Estimates, from a fitted model

ML-estimated thermal conductivity λ [W/(m K)]
Li3NbS3.6Pr0.4: 1.5
Te3SbAg: 5.4
Ca2TiS3O11: 2.4
CuH9C12Br7: 2.5
Mg3Si2Te6: 1.9
SrGa2GeSe6: 0.70
CsMg4P3: 2.9
Zn3O5 (space group P2/c): 5.0
Cu2Nd3Sb3O14 (space group R-3m): 3.1
K3NbF8: 1.3
CaIrLuPd3Sb: 18
Cd0.74Be0.26Te: 2.1
CeAl2BiSe2O4: 2.0
Pb0.22Sn0.78S: 0.63
KNbSiO5: 2.2
Tm6ZnO10: 4.2
Pd0.896Zr0.224Ir0.98Sb0.9: 3.5
Cu3NbS3.09O0.91: 2.6
NaHoSi0.1Ge0.9O4: 3.0
Ag3Cs6I10Rb: 0.28
Cu0.5N0.5: 14
PdCS3: 6.8
Sr4Sn3O10: 2.8
LiZnSbCO6: 2.6
CsAgSe (space group Pnma): 0.51
SrFBaBiS3: 0.78
Mn0.4Cd0.6Te: 1.5
GaNO2Zn2: 13
Cu3NbS3.84Se0.16: 3.6
K2TiO3: 2.3
Ga0.16P3.84Ru: 12
CaFBaBiSe3: 0.72